1. Ta₀.₄₅Zr₀.₃₉Ti₀.₁₆O₂.₂₂₅ glass: ML-r²SCAN+rVV10 (remark: a learned potential made the glass) Young's modulus 111 GPa
2. C₂₂H₂₅NO₅S in P1, no. 1, (100)-oriented surface: ML-r²SCAN+rVV10 ionization energy 5.34 eV
3. nickel platinum titanium telluride (NiPtTiTe₂) in Pnma, no. 62: ML-r²SCAN+rVV10 bulk modulus 51.9 GPa
4. intermetallic Ba₂PdBi₃ in Pmm2, no. 25: ML-r²SCAN+rVV10 plasma frequency 2.69 eV
5. cesium silver antimonide (CsAgSb₃) in R3̄c, no. 167, (101̄1)-oriented surface: ML-r²SCAN+rVV10 surface energy 0.33 J/m2
6. MgNiIn4 in F-43m: ML-DFT (r2SCAN) estimated band gap 0.00 eV
7. Si₀.₉₁Ca₀.₀₉OxNy glass (N/(N+O) = 0.59): ML-r²SCAN+rVV10 (remark: a learned potential made the glass) formation energy -1.81 eV/atom
8. BaS(100) [Fm3̄m] contacted by Ti₃B₄(001) [Immm], coincidence cell 2: ML-r²SCAN+rVV10 with HSE06 band edges (remark: this method failed a lab check) electron barrier 0.01 eV